CEuFO3Tl in P-6m2, hexagonal; ML-r2SCAN (remark: without LO-TO splitting); highest phonon wavenumber at q = 0 (without LO–TO splitting): 1493 cm-1
Ba6Mn2SnP3Au3 in P21/m; ML-r2SCAN (remark: without LO-TO splitting); highest phonon wavenumber at q = 0 (without LO–TO splitting): 287 cm-1